Estimates for ideal, clean interfaces

{"compound": "Cmce CoGe2(110) on P21/c Ba2TiO4(001)", "method": "ML-r2SCAN+rVV10", "remark": "this method failed a lab check: work of separation", "ideal work of separation (W_sep) [J/m²]": 0.92}